# Output of a DFT surrogate

1. HfMo in contact with amorphous Al2O3, with 4.5 interfacial O atoms per nm²: ML-DFT-r2SCAN (remark: a learned potential made the glass; this method failed a lab check) gate electrode EWF 3.85 eV
2. Tl3VO4 (Imm2), Mo on V's site: ML-DFT-HSE06 (remark: further charges may be stable) (0/−1) acceptor level above the valence band 3.09 eV